Q: What does ML-DFT-r2SCAN give for Sc2TaZn2Ga3N8 (Pbca, #61)?
A: The electronic permittivity is 6.46.